Output of a DFT surrogate for materials that may not exist (not calculations)

## FeIrNb (No. 74)
ML-r2SCAN results
plasmonic figure of merit −ε′/ε″ at 633 nm: 0.0

## AlMg5Pt2 (No. 156)
ML-r2SCAN results
plasmonic figure of merit −ε′/ε″ at 633 nm: 0.5